ML-r²SCAN+rVV10 gives the (110) tetragonal Al2TeS2 surface (No. 109) a surface energy of 0.69 J/m2. ML-r²SCAN+rVV10 gives bilayer Na2Pd(OH)6 (remark: this method failed a lab check) a work of separation of 0.602 J/m². ML-r²SCAN+rVV10 predicts that amorphous W0.63La0.37O2.445 (remark: a learned potential made the glass) has a density of 6.14 g/cm³. ML-r²SCAN+rVV10 with HSE06 band edges gives InGaAs2(100) [zincblende (110)] covered by GeSe(100) a valence offset (film less substrate) of -0.08 eV. ML-r²SCAN on a learned potential's paths predicts that Ca diffusion via vacancies in monoclinic Ca2Nb6O15(TeO3)2 (No. 12) (ion charge: 2, path: the easiest) has a migration barrier of 2.71 eV. ML-HSE06 predicts that rhombohedral Ge3Se7 (No. 166) has an estimated band gap of 0.00 eV. ML-r²SCAN+rVV10 predicts that HfW2(100) on top of AgTcO4(101) (remark: this method failed a lab check) has a work of separation of 4.99 J/m². ML-r2SCAN gives a ScPt3/O-terminated diamond(111) Schottky junction an interface energy of -2.95 J/m². ML-r2SCAN gives hexagonal Cu2Au3Al3 (No. 189) an estimated band gap of 0.00 eV. ML-r²SCAN+rVV10 predicts that the Mg_Mo + Mo_Mg antisite pair in monoclinic Mg2MoO5 (No. 14) (charge: 0) has an energy to exchange two nearby atoms of 3.85 eV. ML-r²SCAN+rVV10 gives Ar(110) on top of Bi2O2Se(103) (remark: this method failed a lab check) a work of separation of 0.13 J/m². ML-r2SCAN predicts that EuSi2 on Si(111), with segregated Ga has an interface energy of 0.56 J/m².